# Values estimated by a neural network for known or invented materials (not calculations)

We ran ML-r²SCAN on KTaTeO6 in Ima2 and found that its estimated band gap is 3.4 eV. When Y45Ga11Ge16 in P63cm is calculated with ML-GGA-PBEsol, the estimated band gap is 0.0 eV. We ran ML-r²SCAN on BaCa3Ti3SnTe12 in P2/m and found that its estimated band gap is 0.0 eV. We ran ML-r²SCAN+rVV10 on C20H28Ni3N4O16 in P-1 and found that its estimated band gap is 2.1 eV. We ran ML-r²SCAN on Ca5Mg2Zr15Sn6Sb4 in I4/mmm and found that its estimated band gap is 0.0 eV. When Sn30H30Hf6O4 in P4/m is calculated with ML-r²SCAN+rVV10, the estimated band gap is 0.0 eV. We ran ML-r²SCAN on Nb3SiN in Cmcm and found that its estimated band gap is 0.0 eV. When BaMoP2Rh10 in P4mm is calculated with ML-r²SCAN, the estimated band gap is 0.0 eV.